Machine-learning estimates, not calculations

Q: What does ML-estimated r2SCAN give for S_F + V_F complex [0] in orthorhombic YF3?
A: The migration barrier is 1.2 eV.

Q: What does ML-estimated r2SCAN give for the +3 state of Cl_N with a neighbouring V_N in AlN (wurtzite)?
A: The migration barrier is 4.56 eV.